Estimates, from a fitted model

Columns: ML-estimated bandgap [eV]; ML-estimated formation enthalpy [eV/atom]; ML-estimated thermal conductivity λ [W/(m K)]; ML-estimated Debye temperature [K]; ML-estimated melting temperature [K]
La₃V₂Cd₃As₅O₁₃ is 1.66 -2.13 1.73 300 1489
GdIn2.91Ga0.09S6 is 1.32 -1.14 0.99 260 1311
Fe₁.₅Ti₁.₅O₄ is 1.28 -2.54 3.62 520 1701
NaMgAl₃GaSb₅ is 1.09 -0.31 1.99 230 977
BaZn₀.₉₅Co₀.₀₅SnS₄ is 2.68 -1.24 1.08 230 1328
NaYbAs₀.₇₅P₁.₂₅S₆ is 1.98 -0.99 1.17 240 1011
As₂S₂.₄Se₀.₆ is 2.19 -0.18 1.37 190 593
B₂PSb is 1.73 -0.14 113 610 1722
Ba2ZnNP is 1.20 -0.84 1.51 230 1368
Si₀.₃Ge₀.₇Te is 0.64 -0.19 1.36 200 806
Ca₂BiAlTe₅ is 1.05 -1.00 0.61 180 1157
Sr₅SiCl₆O₄ (C2/c) is 5.85 -3.04 1.22 290 1432
K0.8Fe1.2Ge0.4Se2 is 0.68 -0.72 1.41 180 1058
Li₃As₅Zn₃Te₃ is 1.19 -0.52 1.81 250 1085
SnPbCl4 is 3.77 -1.16 0.57 150 606
Bi₃Ca₃.₇La₀.₃ is 0.35 -0.98 0.81 190 1573
ZnAg₂Cl₄ is 4.00 -0.98 0.382 130 545
Ag₃Mg₁.₉₂Zn₀.₀₈SbO₆ (P3₁12) is 2.64 -1.58 2.73 350 1443
Mg₂Si₀.₉₅Ge₀.₀₅ is 0.81 -0.23 5.4 570 1344
CsInSn₂Te₆ is 1.10 -0.47 0.438 130 839
Rb₂PdS₂ is 1.79 -1.06 1.70 220 1113
Sn₀.₅Ca₀.₅Se is 1.07 -1.31 1.29 240 1364
TiGe0.6Sn0.4O3 (R-3) is 1.89 -2.50 3.71 350 1147
Tl₈Si₃Ag₆GeTe₂₁ is 0.56 -0.18 0.334 120 744